None of the values below was calculated or measured; each is a machine-learned estimate of what the named method would yield. Some random noise has been added.

Next is La-ended X1 oxyorthosilicate-structured La2SiO5(010) coated with TiN(001), with fluorine at 0.35 monolayer coverage at the boundary (remark: not checked against measurements), where surrogate r2SCAN meta-GGA puts the relaxed work of adhesion at 1.24 J m-2.
For Ru(0001) on tugarinovite-structured MoO2(-101) with an amount of chlorine equivalent to 1/4 ML between them (remark: this method has passed no lab check, and failed one on pairs that react), surrogate r2SCAN+rVV10 gives the work of separation after relaxation as 1.1 J m-2.
Note on In(101) on B-ended aluminium diboride-structured TaB2(0001) with 5.4 chromium atoms per square nanometre where the two meet (remark: this method has passed no lab check, and failed one on pairs that react): relaxed adhesion energy (work per area to split the interface, minimized over which surface keeps the impurity) with surrogate r2SCAN+rVV10 is about 2.5 J m-2.
Density functional theory with surrogate r2SCAN+rVV10 puts the work of separation (relaxed, with the impurity staying on whichever surface gives the lower energy) for the CoAl(110)/Ta-ended TaN(10-11) (tungsten carbide type) stack with 0.62 ML of carbon between the layers (remark: this method has passed no lab check, and failed one on pairs that react) at 3.9 J m-2.
Q: What is the surrogate r2SCAN+rVV10 relaxed work of separation (impurity left on the energetically preferred surface) for the Zn(0001)/anti-CdI2-structured Ta2C(01-12) junction incorporating 2.2e14 atoms/cm² of chlorine (remark: this method has passed no lab check, and failed one on pairs that react)? A: about 2.0 J m-2.
